Estimates, from a fitted model

# ML-estimated hardness [GPa]
Ta0.98Re0.02 = 1.6
Sc0.79Lu0.21AuSn (F-43m) = 4.6
Li3Y2GaF12 = 3.0
Er2Fe3Sb2 = 4.6
La0.38Ho2.62NbO7 = 9
Pt0.8Rh0.2 = 0.80
AlV5Ga2 = 7.3
ScCo3N = 9
Ge0.8C0.2O2 = 6.5
CdB4H12S3 = 1.4
Rb3P (P63/mmc) = 0.62
GeSbSe (Pnna) = 1.8
Li2YbZrB3O9 = 9
HfMo0.2325N0.6975 = 13
Sr2PtGa2 = 2.8
AgHgAsSe3 = 1.1
Mn3Bi = 2.4
LaRe2 = 5.9
NaSi0.21Ge0.79 = 2.0
Mo0.61V0.39 = 5.0
EuCeCuSe3 = 2.0
TaMnVMoW = 7.1
Sb0.3Ti0.7Al3 (I4/mmm) = 4.3
Zr0.35Cr0.65B2 = 24
SrTbCuSe3 = 2.2
Ba2TlF5 = 1.4
Mn0.4Cd0.6Te = 0.9
Fe0.6Rh0.4 = 2.9
YMn2Al2 = 5.3
FeCr2N2 (Cmcm) = 11
Li2NiBr4 = 1.0
MnB0.9Ge0.1 (Pnma) = 17